Estimates, from a fitted model

Quick answer: Si2SeO4F4 has a room-temperature ML-estimated band gap E_g of 5.40 electronvolts.

Quick answer: RbNbMo0.85W0.15O6 has a room-temperature ML-estimated band gap E_g of 3.10 electronvolts.

Quick answer: Bi4.8Cr1.2Te7 (bismuth chromium telluride) has a room-temperature ML-estimated band gap E_g of 0.07 electronvolts.

Quick answer: Bi0.35Pr1.65YO4Br has a room-temperature ML-estimated band gap E_g of 1.48 electronvolts.

Quick answer: Cs3In2Br3.11I5.89 has a room-temperature ML-estimated band gap E_g of 1.60 electronvolts.

Quick answer: La3SO6Cl3 has a room-temperature ML-estimated band gap E_g of 5.95 electronvolts.

Quick answer: La0.94Ga0.06BS3 has a room-temperature ML-estimated band gap E_g of 3.00 electronvolts.

Quick answer: BaBrISe has a room-temperature ML-estimated band gap E_g of 2.24 electronvolts.

Quick answer: Ba2TaPSeO6 has a room-temperature ML-estimated band gap E_g of 2.27 electronvolts.

Quick answer: K6SeI4 has a room-temperature ML-estimated band gap E_g of 4.03 electronvolts.

Quick answer: ZnIn4Se7 (zinc indium selenide) has a room-temperature ML-estimated band gap E_g of 1.70 electronvolts.

Quick answer: Au0.03Ag1.97O (gold silver oxide) has a room-temperature ML-estimated band gap E_g of 1.53 electronvolts.

Quick answer: Gd0.95Sm0.05Fe2BiO6 has a room-temperature ML-estimated band gap E_g of 2.07 electronvolts.

Quick answer: KYbO2 (R-3m) has a room-temperature ML-estimated band gap E_g of 4.22 electronvolts.

Quick answer: YAs6S12 has a room-temperature ML-estimated band gap E_g of 2.07 electronvolts.

Quick answer: TlCa2(OH)7 has a room-temperature ML-estimated band gap E_g of 4.19 electronvolts.